Learned estimates of DFT results for materials that may not exist (not simulated directly):

| Crystal | Method | Remark | Predicted Tauc gap [eV] |
|---|---|---|---|
| amorphous 72.6BaO-22.3B<sub>2</sub>O<sub>3</sub>-5.1K<sub>2</sub>O (mol%) | ML-r2SCAN with HSE06's shift | a learned potential made the glass; this method failed a lab check | 4.7 |
| amorphous S<sub>11</sub>Te<sub>89</sub> | ML-r2SCAN with HSE06's shift | a learned potential made the glass; this method failed a lab check | 0.5 |
| amorphous 41.9Sc<sub>2</sub>O<sub>3</sub>-19.4Y<sub>2</sub>O<sub>3</sub>-38.7HfO<sub>2</sub> (mol%) | ML-r2SCAN with HSE06's shift | a learned potential made the glass; this method failed a lab check | 5.4 |
| amorphous 59ZrO<sub>2</sub>-24TiO<sub>2</sub>-17WO<sub>3</sub> (mol%) | ML-r2SCAN with HSE06's shift | a learned potential made the glass; this method failed a lab check | 4.1 |